# Surrogate-model predictions for real and hypothetical materials

Q: What does ML-r2SCAN+rVV10 give for Li2HgSnTe2Se2 (Fmm2)?
A: The isotope-pure κph at T = 300 K, averaged over directions (BTE, r2SCAN) is 1.18 W/m·K.

Task: estimate the ML-r2SCAN result for trigonal cobalt aluminum oxide Co4Al2O9 (P-3c1, no. 165) (temperature: 300).
Answer: isotope-pure κph at T = 300 K, averaged over directions (BTE, r2SCAN) 43 W/m·K

Task: estimate the ML-r2SCAN+U result for monoclinic Cu2MgSiO5 (C2/m, no. 12) (at 300 K).
Answer: κL (isotopically pure) 5.2 W/m·K

Task: estimate the ML-r2SCAN result for SbAsH10C18S4 (P21/c).
Answer: isotope-pure κph at T = 300 K, averaged over directions (BTE, r2SCAN) 2.17 W/m·K